Machine-learning estimates, not calculations

With ML-predicted r²SCAN+rVV10, we obtain for face-centered cubic Al(110) with a tetragonal TaO₂(100) overlayer an ideal work of separation (W_sep) of 1.6 J/m².

Calculations on orthorhombic BaPd(111) with a cubic HoTl(110) overlayer with ML-predicted r²SCAN+rVV10 yield an ideal work of separation (W_sep) of 1.6 J/m².

Calculations on Mg(0001) on B-ended NbB2(0001) (aluminium diboride structure) with ML-predicted r²SCAN+rVV10 (remark: this method has passed no lab check, and failed one on pairs that react) yield a separation work of 3.1 J/m².

Calculations on hexagonal InN(0001)A with a trigonal MgI₂(0001) overlayer with ML-predicted r²SCAN+rVV10 yield an ideal work of separation (W_sep) of 0.2 J/m².

Calculations on hexagonal YCu₅(101̄0) with a tetragonal TiSb₂(110) overlayer with ML-predicted r²SCAN+rVV10 yield an ideal work of separation (W_sep) of 2.2 J/m².

Calculations on hexagonal CrSi₂(101̄0) with a tetragonal TaRu(101) overlayer with ML-predicted r²SCAN+rVV10 (remark: this method failed a lab check: work of separation) yield an ideal work of separation (W_sep) of 4.7 J/m².

Calculations on P63/mmc PtSb(10-10) on Fm-3m Ba2MgWO6(100) with ML-predicted r²SCAN+rVV10 (remark: this method failed a lab check: work of separation) yield an ideal work of separation (W_sep) of 0.7 J/m².

With ML-predicted r²SCAN+rVV10, we obtain for orthorhombic MgTe₂O₅(001) with a cubic YbHg(100) overlayer (remark: this method failed a lab check: work of separation) an ideal work of separation (W_sep) of 3.4 J/m².

With ML-predicted r²SCAN+rVV10, we obtain for rhombohedral AgScO₂(011̄2) with an ε-GaSe(0001) overlayer an ideal work of separation (W_sep) of 0.4 J/m².

Calculations on tetragonal Cu₂CdSiTe₄(110) with a cubic RuAl(100) overlayer with ML-predicted r²SCAN+rVV10 (remark: this method failed a lab check: work of separation) yield an ideal work of separation (W_sep) of 3.4 J/m².

Calculations on cubic MgPd(100) with a tetragonal W₂B(101) overlayer with ML-predicted r²SCAN+rVV10 yield an ideal work of separation (W_sep) of 3.8 J/m².

With ML-predicted r²SCAN+rVV10, we obtain for Pm-3m PdCu3(111) on P6/mmm LaGa2(0001) an ideal work of separation (W_sep) of 3 J/m².

With ML-predicted r²SCAN+rVV10, we obtain for rhombohedral Cs₂O(0001) with a body-centered cubic V(100) overlayer (remark: this method failed a lab check: work of separation) an ideal work of separation (W_sep) of 0.5 J/m².

With ML-predicted r²SCAN+rVV10, we obtain for hexagonal Na₃P(0001) with a rhombohedral NaNO₃(0001) overlayer an ideal work of separation (W_sep) of 0.5 J/m².

With ML-predicted r²SCAN+rVV10, we obtain for face-centered cubic Pd(100) with a tetragonal Sr₂Nb₅O₉(001) overlayer an ideal work of separation (W_sep) of 2.1 J/m².

With ML-predicted r²SCAN+rVV10, we obtain for CsCl-type TbMg(110) with an oP₁₀-CrB₄(101) overlayer an ideal work of separation (W_sep) of 3.1 J/m².